According to ML-r²SCAN, Ca3Al3Ge2Pt2Au3 (#71) has a Q_LSP (−ε′/ε″) at 633 nm of 0.3. According to ML-HSE06, MgSnS3(011) surface (#63) (from the bulk band edges) has an electron affinity (EA) of 5.6 eV. According to ML-r²SCAN, SrTcTeO6 (#163) has a characteristic Debye temperature Θ of 405 K. According to ML-r²SCAN, Fe3Cr4Ti (#123) has a Fermi-level density of states of 0.7 per eV per atom. At the ML-r²SCAN+rVV10 level, amorphous Zr0.64N0.2O0.08H0.08 (ρ = 2.529 g/cm³) (remark: a learned potential made the glass; the potential biases the coordination) shows a ⟨CN⟩ of 7. At the ML-r²SCAN level, CuAgAl2 (#123) shows a product of electrical resistivity ρ and carrier mean free path λ of 10 ×10⁻¹⁶ Ω m². At the ML-r²SCAN level, MnPd2Pt8 (#12) shows a root mean square (RMS) electron velocity on the Fermi surface of 2.4 ×10⁵ m/s. According to ML-r²SCAN+rVV10 shifted to the HSE06 gap, YScPo2S9 (#5) has a Vd of 6. According to ML-r²SCAN+rVV10, beryllium telluride (110) covered by CaTi2O4(001) has a dipole potential step across the interface of -1.4 eV. At the ML-r²SCAN+U level, Mg4Ni2RuO8 (#59) (at 300 K) shows a phonon thermal conductivity for a grain size of 100 nm of 8 W/(m K). According to ML-r²SCAN, Y3ScO6 (#148) (at 300 K) has a κL along c of 12 W/(m K). According to ML-r²SCAN+rVV10, SrCl2 (Pnnm) (at 300 K) has a median mean free path of heat-carrying phonons of 8 nm.